| Compound | Symmetry | System | Method | Remark | Result |
|---|---|---|---|---|---|
| Se13H8Br2OTe | C2 | - | ML-hybrid DFT (HSE06) | - | predicted band gap 2.10 eV |
| amorphous silicon yttrium boron oxynitride (Y/(Si+Y+B) = 0.43, B/(Si+Y+B) = 0.04, N/(N+O) = 0.5) | - | - | ML-r2SCAN+rVV10 | a learned potential made the glass | formation energy -2.38 eV/atom |
| SnC | P63mc | 300 K | ML-DFT (r2SCAN) | - | isotopically pure lattice thermal conductivity 168 W/(m K) |
| Zr2CuSi4 | Cmcm | (113)-oriented surface | ML-DFT (r2SCAN) | - | work function 4.34 eV |